Neural-network predictions for known or invented materials (not simulated directly).

When Al on V's site in LaVO4 (I41/amd) is calculated with an ML model of the study of a defect (r²SCAN, against HSE06's band edges, with one trapped carrier's self-interaction removed) (remark: further charges may be stable), the ΔE$_{f}$ of the defect at midgap under optimal growth conditions for its formation is 1.8 eV.